V$_3$Sn on an O-terminated diamond (111) substrate / ML-r2SCAN with HSE06 band edges (remark: this method failed a lab check) / barrier height Φ$_{Bn}$: 3.20 eV
amorphous HfO$_2$ with a Be$_3$Ni overlayer / ML-r2SCAN (remark: a learned potential made the glass; this method failed a lab check) / effective work function (EWF): 3.57 eV
Ca-doped Cu at 500 K / ML-r2SCAN / GB segregation free energy: -1.39 eV
Zr (10$\bar{1}$0)–1L PdS$_2$ interface / ML-r2SCAN+rVV10 with HSE06 band edges (remark: this method failed a lab check) / barrier height Φ$_{Bn}$: 1.39 eV
MgRh6Ru (No. 123) / ML-r2SCAN / plasma energy: 5.16 eV
hexagonal Li$_3$As (10$\bar{1}$0) deposited on rhombohedral NaInSe$_2$ (10$\bar{1}$4) / ML-r2SCAN+rVV10 (remark: this method failed a lab check) / work of separation: 0.64 J/m2
Na$_2$DyReO$_6$ (C2/m, No. 12) / ML-r2SCAN (remark: without LO-TO splitting) / top zone-centre optical mode: 887 cm^-1
La$_2$YAs$_3$ (P$\bar{3}$m1, No. 164) / ML-r2SCAN / formation energy from the elements: -1.82 eV atom⁻¹
P-6m2 MoP(10-10) on P21/c HfO2(10-1), fit 2 / ML-r2SCAN+rVV10 (remark: this method failed a lab check) / work of separation: 1.03 J/m2
cubic VN (100) deposited on hexagonal Ti (0001), fit 2 / ML-r2SCAN+rVV10 (remark: this method failed a lab check) / work of separation: 4.18 J/m2
HfSnGeO$_6$ (P4$_2$nm, No. 102) / ML-HSE06 / ε$_∞$: 3.99
Ta$_4$CuGe (I422, No. 97) / ML-r2SCAN / formation energy from the elements: -0.26 eV atom⁻¹